Neural-network predictions for possibly hypothetical materials (not simulated directly):

Nb–Ti–O glass (18.7 at.% Nb, 11.5 at.% Ti and 69.8 at.% O); ML-r²SCAN+rVV10 (remark: a learned potential made the glass); energy of formation ΔE_f: -3.00 eV atom⁻¹
Zr–Si–Ti–Bi–O glass (13.3 at.% Zr, 10.3 at.% Si, 5.5 at.% Ti, 5.1 at.% Bi and 65.8 at.% O); ML-r²SCAN+rVV10 (remark: a learned potential made the glass); energy of formation ΔE_f: -3.09 eV atom⁻¹